# A fitted model's guesses for materials that may not exist

compound & theory & remark & interlayer separation energy [J/m²] \\
\hline
SiS$_2$ homobilayer with 3R stacking & ML-r²SCAN+rVV10 & this method failed a lab check & 0.232 \\
SnP$_2$S$_6$ bilayer & ML-r²SCAN+rVV10 & this method failed a lab check & 0.245 \\
bilayer ZnGa$_2$S$_4$ (space group 186) & ML-r²SCAN+rVV10 & this method failed a lab check & 0.383 \\
FeGa$_2$S$_4$ bilayer & ML-r²SCAN+rVV10 & this method failed a lab check & 0.263 \\
bilayer TaSe3 & ML-r²SCAN+rVV10 & this method failed a lab check & 0.381 \\
PdTeO$_3$ bilayer & ML-r²SCAN+rVV10 & this method failed a lab check & 0.564 \\
YTe$_3$ bilayer & ML-r²SCAN+rVV10 & this method failed a lab check & 0.380 \\
CsBrO$_3$ bilayer & ML-r²SCAN+rVV10 & this method failed a lab check & 0.291 \\
Ti$_2$PSe$_2$ bilayer & ML-r²SCAN+rVV10 & this method failed a lab check & 0.374 \\
ZnPSe$_3$ bilayer & ML-r²SCAN+rVV10 & this method failed a lab check & 0.260 \\
bilayer LuI(OH)$_2$ (space group 62) & ML-r²SCAN+rVV10 & this method failed a lab check & 0.650 \\
(BrO)$_2$SeO$_4$ bilayer & ML-r²SCAN+rVV10 & this method failed a lab check & 0.256 \\